Compound; Symmetry; Method; Formation energy [eV per atom]
Zn9In14GeS32; C2/m; ML-DFT-r2SCAN; -0.79
Cu-Ir compound CuIr₅; C2/m, monoclinic; ML-DFT-r2SCAN; 0.05
PbSe₃Cl; P2₁, monoclinic; ML-r2SCAN+rVV10; -0.50
CdScO(AsO4); C2/c; ML-DFT-r2SCAN; -2.18
strontium copper fluoride (Sr₂CuF₇); C2, monoclinic; ML-DFT-r2SCAN; -3.16
C₁₄H₁₄CuN₄O₆; P1̄, triclinic; ML-r2SCAN+rVV10; -0.32
barium zinc germanide (Ba₂Zn₂Ge₃); C2/m, monoclinic; ML-DFT-r2SCAN; -0.47
Li2Sb2TeSe3; P-31m; ML-r2SCAN+rVV10; -0.66
scandium aluminum copper telluride (Sc₁₀AlCu₄Te₂₁); C2/m, monoclinic; ML-r2SCAN+rVV10; -1.03
thallium lead iodide (Tl₂PbI₄); Cmmm, orthorhombic; ML-HSEsol; -0.69
Pb₁₆CuSn₁₂Ti₃O₄₈; P1, triclinic; ML-DFT-r2SCAN; -1.73
palladium gallium silicide (Pd₃GaSi); P2₁/m, monoclinic; ML-DFT-r2SCAN; -0.60